Machine-learned estimates follow: all values approximate what the named method would give, and none is a calculation or measurement. Some random noise has been added.

If ML-r2SCAN is used for Ag(001) on TiN(110) (rock salt structure) with H at an areal density of 10.6 nm^-2 trapped beneath the film (remark: not checked against measurements), the resulting relaxed work of separation is 0.93 J/m².
The ML-r2SCAN+rVV10 result for the relaxed work of adhesion of a layer of Na(110) on a substrate of TaN(001) (rock salt structure) with B at an areal density of 7.8 nm^-2 sandwiched between them (remark: this method has passed no lab check, and failed one on pairs that react) is about 2.0 J/m2.
Based on ML-r2SCAN+rVV10, the relaxed work of separation (impurity left on the energetically preferred surface) for the Rh(001)/4H-type SiC(10-10) boundary decorated with a sheet density of 7.5e14 H atoms per cm² (remark: this method failed its lab check) is estimated at 1.99 J/m2.
What does ML-r2SCAN+rVV10 give for the relaxed separation energy per unit area of MoSi2(001) (molybdenum disilicide structure) coated with Al(111), with 6.1e14 atoms/cm² of Mg at the boundary (remark: this method has passed no lab check, and failed one on pairs that react)? 1.70 J/m2.
The relaxed work of separation (cost per unit area of detaching the film, with the impurity on the more favourable face) for the Sn(100)/B-ended aluminium diboride-type ScB2(11-21) stack with H at an areal density of 2.9 nm^-2 between the layers (remark: not checked against measurements), according to ML-r2SCAN, is 1.38 J/m2.
Question: For the Pd(001)/O-ended delafossite-type PtCoO2(0001) interface after the addition of 4.9 H atoms per square nanometre (remark: not checked against measurements), what is the work of separation (relaxed separated slabs minus the joined interface, per unit area, with the impurity on its preferred side) in ML-r2SCAN? Answer: about 0.9 J/m².
With the ML-r2SCAN functional, the relaxed work of separation for the Ag(001)/WSi2(001) (molybdenum disilicide structure) interface after the addition of 2.2 N atoms per square nanometre (remark: not checked against measurements) works out to 1.6 J/m².
ML-r2SCAN+rVV10 relaxed work of separation (impurity left on the energetically preferred surface) for the Cu3Au(111)/IrO2(101) (rutile structure) stack with Mg at 8.2 atoms per nm² between the layers (remark: this method has passed no lab check, and failed one on pairs that react): 1.24 J/m².
Within the ML-r2SCAN+rVV10 approximation, the interfacial work of separation (both surfaces relaxed, impurity retained by the one that binds it more strongly) for an interface holding a sheet density of 2.7e14 S atoms per cm² between Ir(111) and Nb2O5(110) (B-type pentoxide structure) (remark: this method failed a lab check: a work of adhesion's change between two substrates) takes the value 0.6 J/m².
The ML-r2SCAN result for the interfacial work of separation (both surfaces relaxed, impurity retained by the one that binds it more strongly) of the Cu(111)/Co2Si-type Ni2Si(210) boundary decorated with 0.55 ML of S (remark: not checked against measurements) is 1.28 J/m2.
For the relaxed adhesion energy (work per area to split the interface, minimized over which surface keeps the impurity) for Cu(111) bonded to B-ended Mo2B(001) (CuAl2 structure) with 1/4 ML of S in between (remark: this method has passed no lab check, and failed one on pairs that react), the ML-r2SCAN+rVV10 value is 1.6 J/m2.
